CsNbOF4 (C2) | ML-HSE06 | high-frequency dielectric constant ε_∞ 2.34
orthorhombic Ta2AlF11 (#72) | ML-HSE06 | high-frequency dielectric constant ε_∞ 2.27
orthorhombic VZrClO2F (#55) | ML-r2SCAN+U and HSE06 | high-frequency dielectric constant ε_∞ 3.56
ZnSr2Te3 (C2/c) | ML-r2SCAN | ion-clamped dielectric constant (r²SCAN) 6.32
Ba3HgSiO6 (C2/c) | ML-HSE06 | high-frequency dielectric constant ε_∞ 3.54
triclinic Pb2GeBr6 (#1) | ML-r2SCAN and r2SCAN+rVV10 | high-frequency dielectric constant ε_∞ 5.20
triclinic BaB2GeSe6 (#1) | ML-r2SCAN and r2SCAN+rVV10 | high-frequency dielectric constant ε_∞ 6.89
BaCoN (Pnma) | ML-HSE06 | high-frequency dielectric constant ε_∞ 9.0
monoclinic TiBa2S4 (#11) | ML-HSE06, on the structure from r2SCAN+rVV10 | ε_∞ (HSE06) 4.64
orthorhombic AlScMgO4 (#74) | ML-HSE06 | high-frequency dielectric constant ε_∞ 3.26
triclinic ZrSn3O8 (#2) | ML-r2SCAN | ion-clamped dielectric constant (r²SCAN) 4.32
rhombohedral AlCu2NaO4 (#166) | ML-r2SCAN | ion-clamped dielectric constant (r²SCAN) 4.90
trigonal TiCs2F6 (#164) | ML-r2SCAN and HSE06 | high-frequency dielectric constant ε_∞ 2.26
orthorhombic MgCs2SiTe4 (#55) | ML-r2SCANh | high-frequency dielectric constant ε_∞ 4.60
tetragonal PtSm2RaO5 (#127) | ML-HSE06 | high-frequency dielectric constant ε_∞ 4.78
orthorhombic Be2GeB2O7 (#44) | ML-HSE06 | high-frequency dielectric constant ε_∞ 3.07